compound & space group & method & result \\
\hline
Cu$_2$TiGa & No. 83 & ML-r²SCAN & imaginary part of the dielectric constant due to interband transitions at 1.5 eV 19.7 \\
Sr$_2$ScO$_4$ & No. 139 & ML-r²SCAN & L* value 37.6 \\